ML estimates for materials that may not exist (not calculations)

When the Zn0.75Mg0.25O/GaN interface, strained to Mg0.25Zn0.75O (0001) is calculated with ML-HSE06 + SOC (remark: this method failed a lab check), the CBO (GaN relative to Mg0.25Zn0.75O) is -0.1 eV. We ran ML-r²SCAN+U on NiSc2O4 (space group #227) (remark: without LO-TO splitting) and found that its top zone-centre optical mode is 645 cm-1. When amorphous W0.96Mg0.04O2.92 is calculated with ML-r²SCAN+rVV10 (remark: a learned potential made the glass), the formation energy is -2.2 eV atom⁻¹. We ran ML-r²SCAN+rVV10 on P-3m1 Pr2O2S(0001) on P6/mmm TaB2(10-12) (remark: this method failed a lab check) and found that its ideal work of separation is 2.2 J/m2. When Nb3Sc in contact with SiO2 is calculated with ML-r²SCAN (remark: a learned potential made the glass), the unrelaxed Wad is 3.1 J/m2. When Pt3Sr in contact with ZrO2 is calculated with ML-r²SCAN (remark: a learned potential made the glass; this method failed a lab check), the WF_eff is 4.0 eV. We ran ML-HSE on a vacancy on the tellurium sublattice in Al4SbSiTe3 (space group #12) (remark: further charges may be stable) and found that its E(0/−1) - E_VBM is 1.0 eV. We ran ML-r²SCAN on the Mg26Sc4Zn3Fe2Rh6 (212) surface (space group #25) and found that its γ_surf is 1.1 J/m2. We ran ML-r²SCAN+rVV10 on ScZrCS (space group #186) (remark: without LO-TO splitting) and found that its top zone-centre optical mode is 580 cm-1. We ran ML-r²SCAN+rVV10 on Ca2I3Br (space group #164) and found that its electron effective mass m* is 0.8 m0. When thallium(III) oxychloride (space group #59) is calculated with ML-r²SCAN+rVV10, the predicted VBM–CBM gap is 1.2 eV. When Fe2ScAlTe4 (space group #82) is calculated with ML-r²SCAN+rVV10, the bulk modulus B0 is 46 GPa. When the Pt(Ba) alloy at 900 K is calculated with ML-r²SCAN, the intergranular segregation free energy is -1.9 eV. We ran ML-r²SCAN+rVV10 on Na4GaRh3S8 (space group #166) and found that its predicted VBM–CBM gap is 1.2 eV. We ran ML-r²SCAN+U on VInFeP4O15 (space group #2) (300 K) and found that its lattice thermal conductivity κ_pure of isotopically pure material is 3.2 W/mK. We ran ML-r²SCAN on the (11-20) surface of Hf2Zr6La (space group P-3m1) and found that its work function φ is 3.8 eV. When the Cd0.4375Zn0.5625Se/Ga0.3125In0.6875P interface, strained to InP (001) is calculated with ML-HSE06 + SOC (remark: this method failed a lab check), the CBO (In0.6875Ga0.3125P relative to Zn0.5625Cd0.4375Se) is 0.1 eV. When substitutional cadmium on the strontium site in SrWON2 (space group #1) is calculated with ML-r²SCAN with HSE06 band edges (remark: further charges may be stable), the E(0/−1) - E_VBM is 1.7 eV. When CuSnTe (space group #198) is calculated with ML-r²SCAN (remark: without LO-TO splitting), the top zone-centre optical mode is 170 cm-1. We ran ML-r²SCAN on Sc2MnPd6 (space group #164) and found that its predicted VBM–CBM gap is 0.0 eV. We ran an ML model of a learned potential on amorphous SiTaScOxNy (Si:Ta:Sc = 68:20:12, O:N = 70:30) and found that its density ρ is 3.9 g/cm³. When a neutral vacancy on the magnesium sublattice in Mg2GaTaN4 (space group #31) (Mg-rich) is calculated with ML-r²SCAN, the E_f is 7.2 eV. We ran ML-r²SCAN on cubic barium calcium tungsten oxide (temperature: 300) and found that its isotope-pure κph at room temperature, averaged over directions (BTE, r2SCAN) is 2.9 W/mK. We ran ML-evGW0 on Zn3(AlO3)2 (space group #2) and found that its predicted VBM–CBM gap is 5.5 eV.